Surrogate-model predictions

- TiO₂(101) (I4₁/amd)/TlF(001) stack: ML-r2SCAN+rVV10 interfacial work of separation 0.6 J/m2
- Pm-3m TmTl(110) on P-3m1 SrZn2P2(0001): ML-r2SCAN+rVV10 (remark: this method failed a lab check: work of separation) interfacial work of separation 1.6 J/m2
- ZrCoBi(100)/MgO(100) stack: ML-r2SCAN+rVV10 interfacial work of separation 1.02 J/m2
- BeO(0001)A/CdAs₂(100) stack: ML-r2SCAN+rVV10 interfacial work of separation 0.73 J/m2
- K₃Bi(101̄0)/BaF₂(110) stack: ML-r2SCAN+rVV10 interfacial work of separation 0.29 J/m2
- PtSb(101̄1)/GaSb(110) stack: ML-r2SCAN+rVV10 (remark: this method failed a lab check: work of separation) interfacial work of separation 1.39 J/m2
- P63/mmc Hf2S(10-10) on Pbcn W2C(101): ML-r2SCAN+rVV10 interfacial work of separation 3.85 J/m2
- WC(101̄1)/Cu₁₅Si₄(110) stack: ML-r2SCAN+rVV10 interfacial work of separation 3.92 J/m2
- Cu(111) deposited on scheelite-type HfGeO₄(112): ML-r2SCAN+rVV10 (remark: this method failed a lab check: a work of adhesion's change between two substrates) interfacial work of separation 1.65 J/m2
- P63/mmc PtSb(10-11) on Fm-3m Pt(111): ML-r2SCAN+rVV10 interfacial work of separation 2.79 J/m2
- NaInSe₂(101̄1)/GaGeTe(0001) stack: ML-r2SCAN+rVV10 interfacial work of separation 0.22 J/m2
- LaB₆(111)/AuSn(0001) stack: ML-r2SCAN+rVV10 interfacial work of separation 1.54 J/m2
- Fd-3m MgSc2S4(110) on Pnma GeSe(001): ML-r2SCAN+rVV10 interfacial work of separation 0.52 J/m2
- P63/mmc CrSb(10-10) on P63/mmc InGaO3(11-20): ML-r2SCAN+rVV10 (remark: this method failed a lab check: work of separation) interfacial work of separation 1.1 J/m2
- ThGe(100)/AlTi₄N₃(0001) stack: ML-r2SCAN+rVV10 interfacial work of separation 3.1 J/m2
- Pnma SrNbO3(101) on I-4 ZnIn2Se4(100): ML-r2SCAN+rVV10 (remark: this method failed a lab check: work of separation) interfacial work of separation 1.21 J/m2
- P42/mnm GeO2(101) on P-31m PbSb2O6(11-20): ML-r2SCAN+rVV10 interfacial work of separation 1.23 J/m2
- Pm-3n Nb3Sn(110) on Pnma Pd3B(001): ML-r2SCAN+rVV10 interfacial work of separation 4.41 J/m2
- P63/mmc Cd(0001) on I4/mcm CuAl2(101): ML-r2SCAN+rVV10 interfacial work of separation 1.35 J/m2
- Ti(0001)/SrRuO₃(100) stack: ML-r2SCAN+rVV10 interfacial work of separation 4.65 J/m2
- NbB(010)/GaAs(110) stack: ML-r2SCAN+rVV10 (remark: this method failed a lab check: work of separation) interfacial work of separation 2.86 J/m2
- MgH₂(110)/MoSe₂(0001) stack: ML-r2SCAN+rVV10 interfacial work of separation 0.27 J/m2
- Te₂O₅(101̄)/PtF₄(100) stack: ML-r2SCAN+rVV10 interfacial work of separation 1.42 J/m2
- YPd₃(100)/hexagonal Co(101̄0) stack: ML-r2SCAN+rVV10 interfacial work of separation 3.4 J/m2
- Cmcm VB(010) on Fm-3m Au(110): ML-r2SCAN+rVV10 interfacial work of separation 3.84 J/m2
- Au(100)/PtSn₂(110) stack: ML-r2SCAN+rVV10 interfacial work of separation 1.93 J/m2
- ThSe(100)/Ni(111) stack: ML-r2SCAN+rVV10 interfacial work of separation 2.97 J/m2
- Y₂C(101̄4)/ZrSi₂(010) stack: ML-r2SCAN+rVV10 interfacial work of separation 3.34 J/m2
- cubic GaN(111)A/CdCl₂(0001) stack: ML-r2SCAN+rVV10 interfacial work of separation 0.68 J/m2
- P42/mnm CoGa3(001) on Pm-3m ZrIr3(100): ML-r2SCAN+rVV10 interfacial work of separation 4.96 J/m2
- TiH₂(112)/In₂Ge₂O₇(110) stack: ML-r2SCAN+rVV10 (remark: this method failed a lab check: work of separation) interfacial work of separation 1.99 J/m2
- LiZn(100)/Gd₂BiO₂(001) stack: ML-r2SCAN+rVV10 interfacial work of separation 1.79 J/m2